Machine-learning estimates, not calculations

Q: What does estimated r²SCAN+rVV10 give for P63/mmc PtSn(10-10) on Pnma NiSi(001)?
A: The work per unit area to separate the interface into two free surfaces is 2.2 J m-2.

Task: estimate the estimated r²SCAN+rVV10 result for the hexagonal MoN(11-20)/bct In(101) interface.
Answer: work per unit area to separate the interface into two free surfaces 2.1 J m-2

Q: What does estimated r²SCAN+rVV10 give for the cubic LaCd(100)/tetragonal ZrS(001) interface?
A: The work per unit area to separate the interface into two free surfaces is 1.4 J m-2.

Task: estimate the estimated r²SCAN+rVV10 result for Fd-3m Si(111) on C2/c ZrMo2O8(20-1).
Answer: work per unit area to separate the interface into two free surfaces 1.9 J m-2

Q: What does estimated r²SCAN+rVV10 give for F-43m BeSe(110) on F-43m ErAuSn(110)?
A: The work per unit area to separate the interface into two free surfaces is 1 J m-2.

Q: What does estimated r²SCAN+rVV10 give for the face-centered cubic Au(110)/K2NiF4-type Ba$_{2}$ZrS$_{4}$(001) interface (remark: this method failed a lab check: work of separation)?
A: The work per unit area to separate the interface into two free surfaces is 1.1 J m-2.

Task: estimate the estimated r²SCAN+rVV10 result for P63/mmc Zr(10-11) on I41md NbAs(103).
Answer: work per unit area to separate the interface into two free surfaces 4.1 J m-2

Task: estimate the estimated r²SCAN+rVV10 result for the orthorhombic Na$_{3}$AgO$_{2}$(001)/cubic GaP(100) interface.
Answer: work per unit area to separate the interface into two free surfaces 1.2 J m-2

Task: estimate the estimated r²SCAN+rVV10 result for the orthorhombic Ni$_{3}$B(011)/rhombohedral NiS(11-20) interface.
Answer: work per unit area to separate the interface into two free surfaces 2.5 J m-2

Q: What does estimated r²SCAN+rVV10 give for the orthorhombic ZrTe$_{5}$(010)/CsCl-type YbPd(110) interface?
A: The work per unit area to separate the interface into two free surfaces is 1.3 J m-2.

Task: estimate the estimated r²SCAN+rVV10 result for P63/mmc Ti(0001) on R3m NiS(11-20).
Answer: work per unit area to separate the interface into two free surfaces 4.2 J m-2

Task: estimate the estimated r²SCAN+rVV10 result for the fcc Cu(110)/tetragonal Ti$_{2}$N(110) interface.
Answer: work per unit area to separate the interface into two free surfaces 4 J m-2